Compound & Symmetry & Theory & Formation energy [eV per atom] \\
\hline
BaSrIr2Si2 & P4mm & ML-r²SCAN+rVV10 & -0.8 \\
Fe$_{4}$B$_{6}$Se$_{13}$ & Cm & ML-r²SCAN+U & -0.3 \\
Rb2NaNbS4 & Fddd & ML-r²SCAN+rVV10 & -1.4 \\
GeSi$_{3}$H$_{2}$Br$_{2}$ & F222 & ML-r²SCAN+rVV10 & -0.2 \\